Approximate values from a learned model:

hexagonal NdGa₂(0001)/cubic NiAl(110) junction by ML-r2SCAN+rVV10 (remark: this method failed a lab check) → work per unit area to separate the interface into two free surfaces 2.65 J/m²
yttrium silver gallium selenide (Y₂AgGaSe₅) (Cmc2₁, no. 36), at 300 K by ML-r2SCAN+rVV10 → isotopically pure lattice thermal conductivity 0.98 W/m·K